Crystal	Space group	Theory	Solar absorptance of an opaque sample [%]
W12PdSi3	#47	ML-r2SCAN	39
HfZr2Cu3Al3	Amm2	ML-r2SCAN	43